Formula  Space group  Functional  Result
niobium molybdenum silicide Nb5MoSi4  P4/mmm  ML-r2SCAN  plasma frequency ωp 4.26 eV
Zr-Ta compound ZrTa8  Aem2  ML-r2SCAN  ħω_p (r²SCAN) 5.87 eV
BiGe4Te5  R-3m  ML-r2SCAN  plasma frequency ωp 4.96 eV
Nb-Ni-Ru compound Nb6NiRu5  Immm  ML-r2SCAN  plasma frequency ωp 3.67 eV
manganese ruthenium rhodium antimonide MnRuRhSb  Fmmm  ML-r2SCAN  plasma frequency ωp 2.89 eV
Zn4GaAl  P-3m1  ML-r2SCAN  plasma frequency ωp 9.80 eV
SrMg2CuAg20  P63/mcm  ML-r2SCAN  plasma frequency ωp 5.82 eV
Ba-Pt compound Ba3Pt2  R-3  ML-r2SCAN  plasma frequency ωp 1.83 eV
Ca-Rh-In compound CaRh8In4  I4/mmm  ML-r2SCAN  plasma frequency ωp 3.00 eV
Cu-Au-Mg compound Cu4Au3Mg  Cm  ML-r2SCAN  plasma frequency ωp 7.20 eV
La2HSi2  P4/mbm  ML-r2SCAN  plasma frequency ωp 2.61 eV
LaPrZr2Ir2  Pmn21  ML-r2SCAN  plasma frequency ωp 2.67 eV
V4RhIrZr2  P-6m2  ML-r2SCAN  plasma frequency ωp 2.92 eV
titanium tantalum germanide Ti3Ta3Ge4  Amm2  ML-r2SCAN  plasma frequency ωp 2.69 eV
gold indium silicide Au7In2Si2  C2/m  ML-r2SCAN  plasma frequency ωp 5.04 eV
Mn-Ti-Ru compound MnTi3Ru2  Cmmm  ML-r2SCAN  plasma frequency ωp 3.99 eV
Mg-Zr-Bi-Pd compound Mg3Zr12Bi4Pd6  I4/mmm  ML-r2SCAN  plasma frequency ωp 2.33 eV
Zr4BPd3  Pm  ML-r2SCAN  ħω_p (r²SCAN) 2.41 eV
Na3Zr2Au6O13  I41/a  ML-r2SCAN  plasma frequency ωp 1.35 eV
MnTa2B6  P6/mmm  ML-r2SCAN  plasma frequency ωp 5.03 eV
Mn-Au-In compound Mn3Au4In4  Immm  ML-r2SCAN  ħω_p (r²SCAN) 4.76 eV
Hf8Ta2Al3Ru16W3  Fm-3m  ML-r2SCAN  plasma frequency ωp 2.74 eV
Sr16Hf7ThNb7BiO48  C2/m  ML-r2SCAN  plasma frequency ωp 1.62 eV
Cu2NiGe  Pmmn  ML-r2SCAN  plasma frequency ωp 6.15 eV